Estimated by a model fitted to DFT

crystal; symmetry; case; theory; result
wurtzite ZnO; -; F in place of one O atom paired with substitutional N on the O sublattice; ML-estimated HSE06; binding energy for all-neutral constituents 1.72 eV
sinoite (Si2N2O); -; C_N-Sn_Si complex; surrogate HSE06; Fermi-level-dependent binding energy at the conduction band's bottom -1.2 eV
wurtzite AlN; -; one Te atom in place of a host N atom with the V_Al defect as its nearest neighbour; ML-HSE06; pair binding energy (Te_N(+2) + v_Al(+1) → Te_N–v_Al(+3)) 5.73 eV
θ-Al2O3; C2/m; Ge at an Al site paired with Si on the Al site; ML-predicted HSE06; defect-pair binding energy for Ge_Al(+1) + Si_Al(+1) → Ge_Al–Si_Al(+2) -0.54 eV
zinc-blende InP; F-43m; 1NN complex of a single Mo atom replacing In with P on the In sublattice; ML-predicted HSE06; fixed-charge binding energy (q = +3) -0.26 eV
HfZrO4; Pc; Sb on the Hf site next to the Hf vacancy, an ordered alloy; ML-predicted HSE06; binding energy (positive if they attract) (between neutral defects) 3.11 eV
zinc-blende SiGe; -; complex of Pt at a site normally held by Si and a single H interstitial at nearest-neighbour separation, an ordered alloy; ML-predicted HSE06; binding energy (positive if they attract) (Pt_Si(0) + H_i(-1) → Pt_Si–H_i(-1)) 0.91 eV
polar orthorhombic HfO2; -; Se on O's site next to interstitial H; surrogate HSE06; stabilization energy of the pair in Se_O(-2) + H_i(-1) → Se_O–H_i(-3) 0.49 eV
alpha-quartz SiO2; P3221; F on the O sublattice directly beside one Na atom in place of a host Si atom; ML-predicted HSE06; binding energy (positive if they attract) (Fermi level at the valence band's top) 1.26 eV
rock-salt MgO; -; Ba on Mg's site next to N on O's site; ML-predicted HSE06; complex binding energy for total charge +3 1.63 eV
baddeleyite (ZrO2); -; nearest-neighbour pair of the N_O substitutional defect and Ba on the Zr sublattice; ML-predicted HSE06; energy gain upon Ba_Zr(-2) + N_O(+2) → Ba_Zr–N_O(0) 1.82 eV
2H-WS2; P63/mmc; nearest-neighbor pair of a H_i interstitial and a Ba_W substitution; ML-HSE06; energy lowering upon pairing, Ba_W(0) + H_i(+1) → Ba_W–H_i(+1) 1.04 eV
rutile SnO2; -; vanadium interstitial neighboring Sn-site Nb; ML-DFT-HSE06; E_bind (positive = bound) for (Nb_Sn-vanadium_i) (q = +2) from Nb_Sn (q = +1) + vanadium_i (q = +1) -0.07 eV
2H-MoS2; P63/mmc; Re_Mo-Y_Mo complex; ML-estimated HSE06; binding energy (positive if they attract) (Re_Mo(+1) + Y_Mo(-2) → Re_Mo–Y_Mo(-1)) 0.97 eV
quartz-type GeO2; -; F_O-Cu_i complex; ML-predicted HSE06; complex binding energy for total charge +2 -0.57 eV
zinc-blende GaP; -; Sc occupying one Ga site paired with the Ta-on-Ga substitution at nearest-neighbour distance; ML-HSE06; binding energy (positive if they attract) (Sc_Ga(0) + Ta_Ga(-1) → Sc_Ga–Ta_Ga(-1)) 0.13 eV